Machine-learning estimates, not calculations

When CuAl (11-2) [C2/m] deposited on ScNi<sub>2</sub> (111) [Fd-3m] is calculated with estimated r2SCAN+rVV10, the work of separation is 3.65 J/m². We ran estimated r2SCAN+rVV10 on I4/mmm Pt2Si(112) on C2/m Pt3Si(10-1) and found that its work of separation is 3.02 J/m². We ran estimated r2SCAN+rVV10 on ZrTe<sub>5</sub> (010) [Cmcm] deposited on TiAl<sub>3</sub> (101) [I4/mmm] and found that its work of separation is 1.23 J/m². When Ga<sub>2</sub>AsP (100) [P-4m2] [zincblende (110)] deposited on BAs (110) [F-43m] is calculated with estimated r2SCAN+rVV10, the work of separation is 1.23 J/m². When C2/c Bi2Se3O10(11-1) on P42/mnm MnO2(100) is calculated with estimated r2SCAN+rVV10, the work of separation is 0.76 J/m². We ran estimated r2SCAN+rVV10 on PtGe<sub>2</sub> (110) [Pnnm] deposited on InVO<sub>4</sub> (010) [Cmcm] (remark: this method failed a lab check: work of separation) and found that its work of separation is 1.03 J/m². When Ru (10-10) [P6<sub>3</sub>/mmc] deposited on Ti<sub>3</sub>AlC<sub>2</sub> (0001) [P6<sub>3</sub>/mmc] is calculated with estimated r2SCAN+rVV10, the work of separation is 5.83 J/m². We ran estimated r2SCAN+rVV10 on AuZn (100) [Pm-3m] deposited on Ti<sub>5</sub>Si<sub>4</sub> (001) [P4<sub>1</sub>2<sub>1</sub>2] and found that its work of separation is 2.97 J/m². We ran estimated r2SCAN+rVV10 on Fm-3m PbF2(110) on Pm-3m UO3(110) and found that its work of separation is 0.99 J/m². When Cu<sub>2</sub>SnTe<sub>3</sub> (010) [Imm2] deposited on GaF<sub>3</sub> (10-14) [R-3c] is calculated with estimated r2SCAN+rVV10 (remark: this method failed a lab check: work of separation), the work of separation is 0.48 J/m². When Ti<sub>8</sub>C<sub>5</sub> (01-15) [R-3m] deposited on Ta<sub>2</sub>Se (001) [P4/nmm] is calculated with estimated r2SCAN+rVV10, the work of separation is 1.14 J/m². When NiSb<sub>2</sub> (110) [Pnnm] deposited on BiFeO<sub>3</sub> (11-20) [R3c] is calculated with estimated r2SCAN+rVV10 (remark: this method failed a lab check: work of separation), the work of separation is 1.03 J/m². We ran estimated r2SCAN+rVV10 on Nb (110) [Im-3m] deposited on TiSi<sub>2</sub> (001) [Cmcm] and found that its work of separation is 4.32 J/m². We ran estimated r2SCAN+rVV10 on GaSe (0001) [P-6m2] deposited on ZrS<sub>2</sub> (0001) [P-3m1] and found that its work of separation is 0.3 J/m². When P42/mnm MoO2(100) on P63/mmc SrIn2P2(0001) is calculated with estimated r2SCAN+rVV10 (remark: this method failed a lab check: work of separation), the work of separation is 1.42 J/m². When I4/mmm Ca4Sb2O(001) on P212121 Ag2SiO3(001) is calculated with estimated r2SCAN+rVV10, the work of separation is 1.54 J/m². We ran estimated r2SCAN+rVV10 on NbSe<sub>2</sub> (0001) [P6<sub>3</sub>/mmc] deposited on PdSb<sub>2</sub> (111) [Pa-3] and found that its work of separation is 1.15 J/m². When SrRuO<sub>3</sub> (010) [Pnma] deposited on WS<sub>2</sub> (0001) [P6<sub>3</sub>/mmc] is calculated with estimated r2SCAN+rVV10 (remark: this method failed a lab check: work of separation), the work of separation is 0.76 J/m². When Os (10-10) [P6<sub>3</sub>/mmc] deposited on BaCO<sub>3</sub> (101) [Pnma] is calculated with estimated r2SCAN+rVV10 (remark: this method failed a lab check: work of separation), the work of separation is 0.85 J/m². When AgBr (100) [Fm-3m] deposited on SmSF (001) [P4/nmm] is calculated with estimated r2SCAN+rVV10, the work of separation is 0.85 J/m². When Cs<sub>2</sub>P<sub>3</sub> (001) [Fmmm] deposited on 4H SiC (10-10) is calculated with estimated r2SCAN+rVV10, the work of separation is 0.59 J/m². When I4/mmm TiAl3(001) on F-43m ZnS(100) is calculated with estimated r2SCAN+rVV10 (remark: this method failed a lab check: work of separation), the work of separation is 2.11 J/m². We ran estimated r2SCAN+rVV10 on YF<sub>3</sub> (010) [Pnma] deposited on RbIO<sub>3</sub> (11-20) [R3m] and found that its work of separation is 0.74 J/m². When R-3m Bi(01-12) on Pm-3m TaIr3(110) is calculated with estimated r2SCAN+rVV10, the work of separation is 3.11 J/m². We ran estimated r2SCAN+rVV10 on LiGa (111) [Fd-3m] deposited on NiSi<sub>2</sub> (110) [Fm-3m] and found that its work of separation is 1.26 J/m². We ran estimated r2SCAN+rVV10 on Ti<sub>2</sub>C (111) [Fd-3m] deposited on LaRh<sub>2</sub> (111) [Fd-3m] and found that its work of separation is 3.24 J/m². We ran estimated r2SCAN+rVV10 on KHoS<sub>2</sub> (10-14) [R-3m] deposited on Bi<sub>2</sub>GeO<sub>5</sub> (110) [Cmc2<sub>1</sub>] and found that its work of separation is 0.75 J/m². When I4/m XeIF7(001) on R-3m BaTiF6(10-10) is calculated with estimated r2SCAN+rVV10, the work of separation is 0.24 J/m². We ran estimated r2SCAN+rVV10 on YbHg (111) [Pm-3m] deposited on YbIn (111) [Pm-3m] and found that its work of separation is 2.28 J/m². We ran estimated r2SCAN+rVV10 on TmMg (110) [Pm-3m] deposited on YPt<sub>2</sub> (100) [Fd-3m] and found that its work of separation is 3.34 J/m². We ran estimated r2SCAN+rVV10 on ZrO<sub>2</sub> (100) [Pca2<sub>1</sub>] deposited on RuGe (110) [P2<sub>1</sub>3] and found that its work of separation is 0.93 J/m². When P6/mmm YSi2(11-20) on I4/mcm Hf2Si(211) is calculated with estimated r2SCAN+rVV10, the work of separation is 2.65 J/m².